Estimated by a model fitted to DFT

- wurtzite GaN, P_Ga-Li_i complex: ML-estimated HSE06 binding energy (positive if they attract) (between neutral defects) 0.58 eV
- rutile SnO2 (P42/mnm), Ca on Sn's site next to Zn on Sn's site: ML-estimated HSE06 (remark: shallow levels aren't counted) transition level above valence band (-1/-2) 1.57 eV
- LaAlO3, Lu interstitial carrying total charge +1, rhombohedral: surrogate r2SCAN activation energy for migration 1.39 eV
- monoclinic HfO2 (P21/c), substitutional Na on the Hf site adjacent to substitutional Ta on the Hf site: ML-HSE06 binding energy (Fermi level at the conduction band's bottom) -0.3 eV
- 4H-SiC, Cl_C substitution next to a sulfur atom occupying a carbon site: estimated HSE06 energy released by the reaction Cl_C(0) + S_C(+1) → Cl_C–S_C(+1) 0.85 eV
- InGaZnO4 (P2/m), As-on-In substitution and substitutional Cd on the In site on neighbouring sites, an ordered alloy: estimated HSE06 binding energy (positive if they attract) (Fermi level at mid-gap) 0.85 eV
- c-Si, Pt_Si-Ru_Si complex: ML-estimated HSE06 (remark: shallow levels aren't counted) energy of the 0/-1 transition above the valence band top 0.94 eV
- cubic AlAs, one Te atom in place of a host As atom immediately neighbouring Cl substituting for As: ML-HSE06 complex binding energy, Cl_As(+2) + Te_As(+1) → Cl_As–Te_As(+3) -0.58 eV
- c-BN, indium at a boron site paired with lutetium on the boron site: ML-estimated HSE06 binding energy with the Fermi level at the valence band's top 0.32 eV
- beta-Ga2O3, complex of Cl in place of one O atom and W at a Ga site: surrogate HSE06 charge-conserving binding energy for Cl_O(+1) + W_Ga(0) → Cl_O–W_Ga(+1) 0.01 eV
- wurtzite AlN, iron at an aluminum site beside boron replacing an aluminum atom: estimated HSE06 binding energy when E_F lies at the conduction band's bottom 0.24 eV
- tetragonal SrTiO3, nearest-neighbour pair of one Cu atom in an interstitial position and the C interstitial: ML-estimated HSE06 (remark: shallow levels aren't counted) thermodynamic +2/+1 level above the valence band 2.69 eV
- α-quartz SiO2, Sn_Si-Sn_Si complex: surrogate HSE06 (remark: shallow levels aren't counted) transition level above valence band (-1/-2) 6.69 eV
- ZnTe, La interstitial in the +3 charge state, zinc-blende: ML-predicted r2SCAN activation energy for migration 1.24 eV
- CdTe (F-43m), interstitial Hf diffusion, zinc-blende, charge +4: ML-r2SCAN activation energy for migration 1.43 eV
- YF3 (Pnma), interstitial S atoms in charge state +2, orthorhombic: ML-r2SCAN hopping barrier for long-range diffusion 1.23 eV
- bixbyite In2O3, W on In's site next to W on In's site: ML-estimated HSE06 neutral complex dissociation energy -0.97 eV
- alpha-CaF2, complex of P on the Ca sublattice and B occupying one Ca site at nearest-neighbour separation: ML-HSE06 (remark: shallow levels aren't counted) (+2/0) level measured from the valence band maximum 5.87 eV
- zinc-blende ZnSe (F-43m), S atom occupying a Se site beside a Hf atom occupying a Zn site: surrogate HSE06 stabilization energy of the pair in Hf_Zn(+2) + S_Se(0) → Hf_Zn–S_Se(+2) 0.07 eV
- HfZrO4 (Pc), Ca replacing a Zr atom beside a Be atom occupying a Hf site, an ordered alloy: surrogate HSE06 binding energy (attraction positive) for Be_Hf(0) + Ca_Zr(0) → Be_Hf–Ca_Zr(0) 1.78 eV
- rutile GeO2 (P42/mnm), Ag on Ge's site next to Sr on Ge's site: surrogate HSE06 (remark: shallow levels aren't counted) transition level above valence band (-3/-4) 2.58 eV
- Ge (Fd-3m), 0 state of Ru on interstitial sites, diamond-cubic: surrogate r2SCAN activation energy for migration 0.7 eV
- zinc-blende SiGe, single Pt atom replacing Si with B on the Si sublattice as its nearest neighbour, an ordered alloy: surrogate HSE06 binding energy of the complex formed via B_Si(-1) + Pt_Si(0) → B_Si–Pt_Si(-1) 0.1 eV
- GaSb-I, Mg_Ga substitutional defect directly beside Be at an interstitial site: ML-estimated HSE06 binding energy (positive if they attract) (between neutral defects) 0.76 eV
- cubic Y2O3 (Ia-3), vacancy left by a missing Y atom adjacent to K occupying one Y site: estimated HSE06 (remark: shallow levels aren't counted) location of ε(-1/-2) above the valence band edge 1.8 eV
- LiTaO3 (R3c), Ga_O–V_O pair carrying total charge -1, rhombohedral: ML-estimated r2SCAN energy barrier for diffusion (excluding formation) 3.21 eV
- β-Si3N4, nearest-neighbour configuration of interstitial Li and the Hf_Si substitutional defect: ML-estimated HSE06 binding energy for Hf_Si(0) + Li_i(+1) → Hf_Si–Li_i(+1) 0.24 eV
- rhombohedral YOF, interstitial Se [+2]: surrogate r2SCAN migration barrier 1.55 eV
- C (Fd-3m), one C atom in an interstitial position directly beside the F interstitial: ML-HSE06 (remark: shallow levels aren't counted) thermodynamic -1/-2 level above the valence band 5.14 eV
- ZrSiO4 (I41/amd), substitutional B on the Zr site and substitutional Li on the Zr site on neighbouring sites: ML-predicted HSE06 energy gain upon B_Zr(+1) + Li_Zr(+1) → B_Zr–Li_Zr(+2) 1.13 eV
- wurtzite ZnO, extra, interstitial Cr atom beside Sn at a Zn site: surrogate HSE06 (remark: shallow levels aren't counted) (+2/+1) level measured from the valence band maximum 2.14 eV
- zinc-blende GaAs, Sn atom occupying a Ga site beside an I_As substitution: ML-estimated HSE06 binding energy, neutral complex from neutral partners 0.2 eV